Machine-learning estimates, not calculations

Q: What does ML-estimated r2SCAN+rVV10 give for P42/mnm IrO2(110) on F-43m Li2AgSb(110) (remark: this method failed a lab check: work of separation)?
A: The work of separation (WoS) is 2.55 J/m².

Task: estimate the ML-estimated r2SCAN+rVV10 result for the manganese aluminum (001)/rhenium (0001) interface.
Answer: work of separation (WoS) 4.62 J/m²

Q: What does ML-estimated r2SCAN+rVV10 give for the lutetium (10-10)/bismuth telluride (0001) interface (remark: this method failed a lab check: work of separation)?
A: The work of separation (WoS) is 2.33 J/m².

Q: What does ML-estimated r2SCAN+rVV10 give for the rhombohedral indium monoselenide (0001)/platinum dioxide (100) interface?
A: The work of separation (WoS) is 0.38 J/m².

Task: estimate the ML-estimated r2SCAN+rVV10 result for the CsS (010)/magnesium antimonate (101) interface.
Answer: work of separation (WoS) 0.72 J/m²

Task: estimate the ML-estimated r2SCAN+rVV10 result for the scandium arsenide (100)/lead chlorofluoride (001) interface (remark: this method failed a lab check: work of separation).
Answer: work of separation (WoS) 0.31 J/m²

Q: What does ML-estimated r2SCAN+rVV10 give for the Ir3Si4 (100)/diplatinum silicide (101) interface?
A: The work of separation (WoS) is 2.86 J/m².

Q: What does ML-estimated r2SCAN+rVV10 give for the actinium (111)/NaInSe2 (11-20) interface (remark: this method failed a lab check: work of separation)?
A: The work of separation (WoS) is 1.92 J/m².

Task: estimate the ML-estimated r2SCAN+rVV10 result for the palladium monosilicide (011)/Cd2GeAs4 (001) interface (remark: this method failed a lab check: work of separation).
Answer: work of separation (WoS) 1.15 J/m²

Q: What does ML-estimated r2SCAN+rVV10 give for Fd-3m MgCu2(100) on P63/mmc Cr2AlC(0001)?
A: The work of separation (WoS) is 3.54 J/m².

Task: estimate the ML-estimated r2SCAN+rVV10 result for the copper(II) sulfide (0001)/LaCu2 (0001) interface.
Answer: work of separation (WoS) 3.76 J/m²

Task: estimate the ML-estimated r2SCAN+rVV10 result for P-6m2 TaN(10-11) on Fm-3m CdF2(111) (remark: this method failed a lab check: work of separation).
Answer: work of separation (WoS) 2.58 J/m²

Task: estimate the ML-estimated r2SCAN+rVV10 result for the Pd7Se2 (100)/VIr3 (111) interface.
Answer: work of separation (WoS) 3.49 J/m²

Task: estimate the ML-estimated r2SCAN+rVV10 result for the dihafnium sulfide (0001)/antimony (0001) interface.
Answer: work of separation (WoS) 1.79 J/m²

Q: What does ML-estimated r2SCAN+rVV10 give for the PtCoO2 (0001)/calcium iodide (0001) interface (remark: this method failed a lab check: work of separation)?
A: The work of separation (WoS) is 1.16 J/m².

Task: estimate the ML-estimated r2SCAN+rVV10 result for the sodium fluoride (100)/indium germanate (010) interface.
Answer: work of separation (WoS) 0.79 J/m²

Task: estimate the ML-estimated r2SCAN+rVV10 result for the nickel (110)/indium(I) iodide (010) interface (remark: this method failed a lab check: work of separation).
Answer: work of separation (WoS) 1.72 J/m²

Q: What does ML-estimated r2SCAN+rVV10 give for the zinc fluoride (101)/cesium oxide (0001) interface?
A: The work of separation (WoS) is 0.5 J/m².

Q: What does ML-estimated r2SCAN+rVV10 give for the NiMnSb (110)/copper (100) interface?
A: The work of separation (WoS) is 2.45 J/m².

Task: estimate the ML-estimated r2SCAN+rVV10 result for the Pd20Te7 (01-12)/titanium aluminide (001) interface.
Answer: work of separation (WoS) 4.43 J/m²

Task: estimate the ML-estimated r2SCAN+rVV10 result for the calcium (100)/fcc cobalt (100) interface.
Answer: work of separation (WoS) 2.47 J/m²

Q: What does ML-estimated r2SCAN+rVV10 give for the tantalum disilicide (0001)/PrHg (111) interface?
A: The work of separation (WoS) is 2.44 J/m².

Q: What does ML-estimated r2SCAN+rVV10 give for the barium hydride (001)/germanium monosulfide (100) interface?
A: The work of separation (WoS) is 0.51 J/m².

Task: estimate the ML-estimated r2SCAN+rVV10 result for R-3m MgB9N(0001) on Cmce KO(111).
Answer: work of separation (WoS) 0.39 J/m²

Task: estimate the ML-estimated r2SCAN+rVV10 result for the praseodymium dihydride (111)/niobium (110) interface.
Answer: work of separation (WoS) 2.35 J/m²

Q: What does ML-estimated r2SCAN+rVV10 give for the tetragonal yttrium disilicide (001)/platinum (110) interface?
A: The work of separation (WoS) is 5.03 J/m².

Q: What does ML-estimated r2SCAN+rVV10 give for the ruthenium dioxide (110)/manganese(II) fluoride (100) interface (remark: this method failed a lab check: work of separation)?
A: The work of separation (WoS) is 0.85 J/m².

Q: What does ML-estimated r2SCAN+rVV10 give for the radium (110)/MgBe2N2 (0001) interface (remark: this method failed a lab check: work of separation)?
A: The work of separation (WoS) is 0.46 J/m².

Task: estimate the ML-estimated r2SCAN+rVV10 result for the α-W (110)/iron monostannide (20-21) interface.
Answer: work of separation (WoS) 3.39 J/m²

Task: estimate the ML-estimated r2SCAN+rVV10 result for cobalt aluminide (110) in contact with zinc aluminate (001) (spinel type) (remark: this method failed a lab check: a work of adhesion's change between two substrates).
Answer: interfacial cleavage energy 1.28 J/m²

Q: What does ML-estimated r2SCAN+rVV10 give for the magnesium metavanadate (001)/ilmenite-type calcium stannate (0001) interface?
A: The work of separation (WoS) is 0.5 J/m².

Task: estimate the ML-estimated r2SCAN+rVV10 result for the BaAg5 (10-10)/PrSF (001) interface (remark: this method failed a lab check: work of separation).
Answer: work of separation (WoS) 0.97 J/m²